Machine-learning estimates, not calculations

Task: estimate the ML-r²SCAN+rVV10 result for Fm3̄m hafnium oxide (111) grown on I4₁/amd terbium vanadate (100).
Answer: work of separation 1.4 J m-2

Task: estimate the ML-r²SCAN+rVV10 result for P4₂/n Hf₃Ge (100) grown on Pm3̄m TaIr₃ (100).
Answer: work of separation 5.5 J m-2

Q: What does ML-r²SCAN+rVV10 give for Fm3̄m praseodymium dihydride (111) grown on P6₃mc aluminum nitride (101̄0) (remark: this method failed a lab check: work of separation)?
A: The work of separation is 1.5 J m-2.

Task: estimate the ML-r²SCAN+rVV10 result for Fd3̄m dititanium carbide (111) grown on Im3̄m sodium (111).
Answer: work of separation 1.4 J m-2

Q: What does ML-r²SCAN+rVV10 give for R3̄ calcium stannate (011̄2) grown on F4̄3m gallium arsenide (110)?
A: The work of separation is 1 J m-2.

Task: estimate the ML-r²SCAN+rVV10 result for Pm3̄m ruthenium aluminide (110) grown on I23 Bi₁₂GeO₂₀ (110) (remark: this method failed a lab check: work of separation).
Answer: work of separation 1.3 J m-2

Q: What does ML-r²SCAN+rVV10 give for Pm3̄n Mo₃Ga (110) grown on Pm3̄m Ca₃SnO (110) (remark: this method failed a lab check: work of separation)?
A: The work of separation is 2.3 J m-2.

Q: What does ML-r²SCAN+rVV10 give for I4/mmm TiGa₃ (001) grown on Pm3̄m HfRu (100)?
A: The work of separation is 4.3 J m-2.

Q: What does ML-r²SCAN+rVV10 give for Pn3̄m cuprous oxide (110) grown on F4̄3m copper(I) chloride (110)?
A: The work of separation is 0.9 J m-2.

Task: estimate the ML-r²SCAN+rVV10 result for P6₃/mmc dysprosium (101̄0) grown on Fm3̄m thorium monoselenide (100).
Answer: work of separation 1.4 J m-2

Task: estimate the ML-r²SCAN+rVV10 result for P6₃/mmc ZrNi₃ (0001) grown on Pm3̄m ErMg (100).
Answer: work of separation 3.3 J m-2

Task: estimate the ML-r²SCAN+rVV10 result for I4/mcm ditantalum boride (001) grown on P6̄m2 zirconium monotelluride (101̄0).
Answer: work of separation 1.9 J m-2

Task: estimate the ML-r²SCAN+rVV10 result for Pm-3m YbIn(110) on Im-3m Ta(100).
Answer: work of separation 2.7 J m-2

Task: estimate the ML-r²SCAN+rVV10 result for Pnnm indium monosulfide (101) grown on I4₁/amd thorium silicate (110).
Answer: work of separation 1.1 J m-2

Task: estimate the ML-r²SCAN+rVV10 result for P2₁3 cobalt monosilicide (110) grown on Fm3̄m sodium chloride (110) (remark: this method failed a lab check: work of separation).
Answer: work of separation 0.4 J m-2

Q: What does ML-r²SCAN+rVV10 give for P3̄m1 MgAl₂C₂ (101̄1) grown on I4̄2d copper gallium diselenide (110)?
A: The work of separation is 0.8 J m-2.